* PtBTaO₆ (#102): ML-hybrid DFT (HSE06) estimated band gap Eg 2.68 eV
* bilayer Cu3S2O6Br2: ML-r²SCAN+rVV10 (remark: this method failed a lab check) ideal work of separation 0.246 J m-2
* Ti-Pt-Cu compound TiPt₆Cu₅ (#65): ML-DFT (r2SCAN) estimated band gap Eg 0.00 eV
* β-Ga₂O₃ (100)–Lu₃Si₅ interface: ML-r²SCAN with HSE06 band edges (remark: this method failed a lab check) n-SBH 0.00 eV
* RuAl (110) [Pm3̄m] contact to GeF₂ (101) [P2₁2₁2₁]: ML-r²SCAN+rVV10 with HSE06 band edges (remark: this method failed a lab check) n-SBH 2.58 eV
* Fdd2 PtF4(100) on Cmc21 Rb2Se3(110): ML-r²SCAN+rVV10 with HSE06 band edges barrier height for holes going from PtF₄ to Rb₂Se₃ -1.64 eV
* CsFeUSe₃ (cesium iron uranium selenide) (#63): ML-DFT-PBEsol ρ(300 K) 118 μΩ·cm
* WCu2 (Cmcm), (130) surface: ML-DFT (r2SCAN) surface formation energy 2.42 J m-2
* ZrV4Ru5 (P4/mmm): ML-DFT (r2SCAN) plasma frequency 3.88 eV
* K₃NaCaSb₂ (potassium sodium calcium antimonide) (#7): ML-hybrid DFT (HSE06) electronic part of the relative permittivity (εel) 5.76
* Cd2Br3F (C2/m): ML-r²SCAN+rVV10 average electron effective mass 0.33 m₀
* non-crystalline Ga₀.₈₅Sn₀.₁₅O₁.₅₇₅: ML-r²SCAN+rVV10 (remark: a learned potential made the glass) E_form -1.95 eV/atom
* BaSb₂O₆ (barium antimonate) (#162), point defect N_{O}: ML-hybrid DFT (HSE06) (remark: further charges may be stable) (0/-) level relative to the valence band maximum 3.00 eV
* non-crystalline GaZrOxNy (Ga:Zr = 57:43, O:N = 87:13): ML-r²SCAN+rVV10 (remark: a learned potential made the glass) E_form -2.55 eV/atom
* Mg-Pd-Ag-Pb compound Mg₄PdAg₂Pb (#166): ML-DFT (r2SCAN) shear modulus μ 21.2 GPa
* GaP₁₋ₓSbₓ (x = 0.9375)/CdₓMg₁₋ₓSe (x = 0.6875) interface, (001) orientation, at the in-plane lattice constant of GaSb: ML-HSE06 with spin–orbit coupling (remark: this method failed a lab check) barrier height for holes going from GaP₀.₀₆₂₅Sb₀.₉₃₇₅ to Cd₀.₆₈₇₅Mg₀.₃₁₂₅Se 1.65 eV
* CoRh4Ti (Imm2), (010) surface: ML-RPBE adsorption energy of atomic hydrogen at the GGA-RPBE level -0.51 eV
* K₆Tl₃Tc₂OsO₉ (#63): ML-DFT (r2SCAN) hole effective mass 13.8 m₀
* non-crystalline Ga₀.₀₉Si₀.₆₅As₀.₁₆Sb₀.₁: ML-r²SCAN+rVV10 (remark: a learned potential made the glass) E_form 0.11 eV/atom
* C₂₀H₂₂Br₂N₂O₂ (#2), point defect V_{C}: ML-hybrid DFT (HSE06) (remark: further charges may be stable) (+/0) level relative to the valence band maximum 0.05 eV
* LuScCr2Te2O12 (C2/c): ML-r²SCAN+U estimated band gap Eg 2.35 eV
* non-crystalline Ge₀.₂₃Si₀.₁S₀.₆₇: an ML model of a learned potential mass density ρm 2.13 g/cc
* W-Mo-Ir compound W₁₆Mo₁₅Ir (#71): ML-DFT (r2SCAN) B0 304 GPa
* SrCr₂O₄ (strontium chromium oxide) (#60): ML-DFT (r2SCAN) electronic part of the relative permittivity (εel) 4.49